| Formula | Space group | Case | Method | WF [eV] |
|---|---|---|---|---|
| ScHf8TiO12 | C2/m | (10-2) surface | ML-DFT (r2SCAN) | 2.92 |
| CoAl2Si | Pnma | (101) face | ML-DFT (r2SCAN) | 4.35 |
| LaTb3HfTh3Nb4 | Cm | (001) face | ML-vdW-DF3-opt2 | 2.98 |
| CuRh | P4/mmm | (211) face | ML-r2SCAN+rVV10 | 4.84 |